Surrogate-model predictions

| Compound | Theory | Remark | Work of separation [J/m²] |
|---|---|---|---|
| body-centered cubic Nb(100)/rhombohedral FeBO$_{3}$(10$\bar{1}$4) interface | ML-r2SCAN+rVV10 | this method failed a lab check: work of separation | 2.53 |
| cubic NdB$_{6}$(111)/orthorhombic BiNbO$_{4}$(010) interface | ML-r2SCAN+rVV10 | this method failed a lab check: work of separation | 0.71 |
| body-centered cubic Li(110)/β-Ta$_{2}$N(0001) interface | ML-r2SCAN+rVV10 | - | 2.92 |
| Cd(0001) on GeO2(0001) (quartz structure) | ML-r2SCAN+rVV10 | this method failed a lab check: a work of adhesion's change between two substrates | 0.42 |
| cubic LaSn$_{3}$(100)/orthorhombic NiSi(001) interface | ML-r2SCAN+rVV10 | - | 2.07 |
| tetragonal Pt$_{2}$Si(101)/hexagonal Dy(0001) interface | ML-r2SCAN+rVV10 | - | 3.86 |
| tetragonal TiAl$_{3}$(101)/orthorhombic KAuO$_{2}$(001) interface | ML-r2SCAN+rVV10 | this method failed a lab check: work of separation | 0.49 |
| tetragonal MoSi$_{2}$(101)/zircon-type HfSiO$_{4}$(100) interface | ML-r2SCAN+rVV10 | this method failed a lab check: work of separation | 1.06 |
| TiAl(101) on MgF2(110) (rutile structure) | ML-r2SCAN+rVV10 | this method failed a lab check: a work of adhesion's change between two substrates | 0.68 |
| P63/mmc InGaO3(11-20) on I-4 ZnGa2Te4(100) | ML-r2SCAN+rVV10 | - | 0.52 |
| α-Ga(100)/CsCl-type HoMg(100) interface | ML-r2SCAN+rVV10 | - | 2.67 |
| hexagonal Hf(0001)/inverse perovskite Ti$_{3}$AlN(110) interface | ML-r2SCAN+rVV10 | - | 3.85 |
| R-3m B6P(0001) on Pna21 ZnCl2(110) | ML-r2SCAN+rVV10 | - | 1.41 |
| hexagonal Tm(10$\bar{1}$0)/rhombohedral NaInS$_{2}$(10$\bar{1}$4) interface | ML-r2SCAN+rVV10 | this method failed a lab check: work of separation | 2.1 |
| Fm-3m InTe(111) on P4/mmm MnAl(001) | ML-r2SCAN+rVV10 | - | 1.82 |
| face-centered cubic Pd(110)/orthorhombic Cs$_{2}$S$_{3}$(010) interface | ML-r2SCAN+rVV10 | this method failed a lab check: work of separation | 1.23 |